CaLa2S4 (Pnma, No. 62), La vacancy, in the growth that favours it most by ML-r2SCAN with HSE06 band edges (remark: further charges may be stable) -> E_form (E_F at midgap) 2.18 eV
Pb3O4 (P-421c), Pb on O's site, in the growth that favours it most by ML-r2SCAN with HSE06 band edges (remark: further charges may be stable) -> E_form (E_F at midgap) 2.69 eV
Al2GeTe (I-42d, No. 122), substitutional Fe on the Al site by an ML model of the study of a defect (r2SCAN, against HSE06's band edges) (remark: further charges may be stable) -> formation energy of the defect with the Fermi level at mid-gap, under growth conditions that favour it 2.47 eV
C2H4N5NaO6 (C2/c, No. 15), O vacancy, in the growth that favours it most by ML-r2SCAN with HSE06 band edges (remark: further charges may be stable) -> E_form (E_F at midgap) 0.87 eV
BaLa2PdO5 (P4/mbm, No. 127), substitutional K on the Ba site, in the growth that favours it most by ML-r2SCAN with HSE06 band edges (remark: further charges may be stable) -> E_form (E_F at midgap) -0.78 eV
Cu2CdGeTe2S2 (C2, No. 5), interstitial H, in the growth that favours it most by ML-r2SCAN with HSE06 band edges (remark: further charges may be stable) -> E_form (E_F at midgap) 1.60 eV
MgZnTeSe (R3m, No. 160), substitutional Mn on the Zn site, in the growth that favours it most by ML-r2SCAN+rVV10 with HSE06 band edges (remark: further charges may be stable) -> E_form (E_F at midgap) -0.05 eV
Rb2Be3S4 (Ibam, No. 72), substitutional Ba on the Rb site, in the growth that favours it most by ML-r2SCAN with HSE06 band edges (remark: further charges may be stable) -> E_form (E_F at midgap) 0.21 eV
CaAl2PdSe5 (Pbca, No. 61), substitutional N on the Se site, in the growth that favours it most by ML-r2SCAN with HSE06 band edges (remark: further charges may be stable) -> E_form (E_F at midgap) 2.54 eV
TiO2 (P42/mnm, No. 136), interstitial Cu, in the growth that favours it most by ML-r2SCAN with HSE06 band edges (remark: further charges may be stable) -> E_form (E_F at midgap) 1.10 eV
tetragonal double perovskite Sr2GaSbO6, substitutional Li on the Sr site, in the growth that favours it most by ML-r2SCAN with HSE06 band edges (remark: further charges may be stable) -> E_form (E_F at midgap) 2.12 eV
Ga2TeS2 (I41md), Co on Ga's site, in the growth that favours it most by ML-r2SCAN+rVV10 with HSE06 band edges (remark: further charges may be stable) -> E_form (E_F at midgap) 0.60 eV
Cu3PSe2S2 (Pmn21), Sb on P's site by an ML model of the study of a defect (r2SCAN, against HSE06's band edges) (remark: further charges may be stable) -> formation energy of the defect with the Fermi level at mid-gap, under growth conditions that favour it 0.65 eV
Cd2ZnSe3 (Imm2, No. 44), substitutional Ag on the Zn site, in the growth that favours it most by ML-r2SCAN+rVV10 with HSE06 band edges (remark: further charges may be stable) -> E_form (E_F at midgap) 0.53 eV
LiBiO2 (P4mm, No. 99), interstitial H, in the growth that favours it most by ML-r2SCAN with HSE06 band edges (remark: further charges may be stable) -> E_form (E_F at midgap) 0.06 eV
Hg3ZnS4 (P-43m, No. 215), substitutional Na on the Zn site, in the growth that favours it most by ML-r2SCAN+rVV10 with HSE06 band edges (remark: further charges may be stable) -> E_form (E_F at midgap) 0.81 eV
BaLa2ZnO5 (I4/mcm, No. 140), substitutional Pr on the La site, in the growth that favours it most by ML-r2SCAN with HSE06 band edges (remark: further charges may be stable) -> E_form (E_F at midgap) 0.10 eV
SnO2 (Pbcn), In on Sn's site, in the growth that favours it most by ML-r2SCAN with HSE06 band edges (remark: further charges may be stable) -> E_form (E_F at midgap) 1.79 eV
SnS2 (P-3m1, No. 164), substitutional P on the S site, in the growth that favours it most by ML-r2SCAN+rVV10 with HSE06 band edges (remark: further charges may be stable) -> E_form (E_F at midgap) 1.66 eV
Mg2GeO4 (Imma), Au on Mg's site, in the growth that favours it most by ML-r2SCAN with HSE06 band edges (remark: further charges may be stable) -> E_form (E_F at midgap) 2.23 eV
Ga2Sn(BO3)2F2 (I41/amd, No. 141), Sn vacancy, in the growth that favours it most by ML-r2SCAN with HSE06 band edges (remark: further charges may be stable) -> E_form (E_F at midgap) 2.26 eV
Bi2S3 (Pnma, No. 62), substitutional vanadium on the S site, in the growth that favours it most by ML-r2SCAN+rVV10 with HSE06 band edges (remark: further charges may be stable) -> E_form (E_F at midgap) 1.37 eV
CuBS2 (I-42d, No. 122), interstitial S, in the growth that favours it most by ML-r2SCAN with HSE06 band edges (remark: further charges may be stable) -> E_form (E_F at midgap) 4.24 eV
GaAlAs2 (I-42d, No. 122), Al-on-Ga antisite defect, in the growth that favours it most by ML-r2SCAN with HSE06 band edges (remark: further charges may be stable) -> E_form (E_F at midgap) -0.01 eV